At the ML-DFT (r2SCAN) level, CNiO₂Pt in P4/mmm, #123 shows a spin-orbit-corrected formation energy per atom of -0.47 eV/atom.
At the ML-DFT (r2SCAN) level, EuGaO₆Sb in P3m1, #156 shows a lowest volume plasmon energy Ep of 4.4 eV.
According to ML-DFT (r2SCAN), Y6Ru2Al in Immm has a Pugh's ratio B/G of 2.21.
At the ML-r²SCAN+rVV10 level, manganese ditelluride in Cmce, #64 shows a ħω_p,min of 2.72 eV.
At the ML-DFT (r2SCAN) level, B₂BiS₄ in P4/nnc, #126 shows a max. polar LO freq. of 793 cm-1.
According to ML-DFT (r2SCAN), Nb10Mn in C2/m has a largest sphere-integrated spin magnetisation of 3.36 Bohr magnetons.
According to ML-r²SCAN shifted to the HSE06 gap, CaBi2InO6 in R3 has a static refractive index n(0) of 2.41.
At the ML-hybrid DFT (HSE06) level, MgSe in R3m shows an estimated min. direct gap of 3.70 eV.
According to ML-DFT (r2SCAN), MoScTi₂ in Pmm2, #25 has an interconnect figure of merit ρλ of 13.4 ×10⁻¹⁶ Ω m².
According to ML-DFT (r2SCAN), As₄Cr₈La₆S₁₆Se₃ in R3̄m, #166 has a volume-normalised absorption cross-section of a small spherical particle in water over 400–700 nm of 7.41 μm²/μm³.
According to ML-r²SCAN+rVV10, the interface between Be (0001) and molybdenum disilicide-structured MoSi₂ (001) (remark: this method failed a lab check) has a Young–Dupré contact angle of 66 °.
According to ML-DFT (r2SCAN), AuGa₃Mg₃ in C2/m, #12 has a spin-orbit-corrected formation energy per atom of -0.27 eV/atom.
According to ML-DFT (r2SCAN), AsNiSb₂Ti₄ in P4̄3m, #215 has a reflectance at the local minimum of the reflection spectrum of 43.3 %.
At the ML-r²SCAN+rVV10 level, the interface between Cd (0001) and V-terminated A15-structured V₃Si (001) shows an interface distance d_int of 2.00 Å.
According to ML-DFT (r2SCAN), Al₂Ir₂Tb in P4/nmm, #129 has a visible light transmittance of a 10 nm film of 20.8 %.
According to ML-DFT (r2SCAN), La₂Ru₂Zn in Cmmm, #65 has a reflectivity (450 nm) of 54.8 %.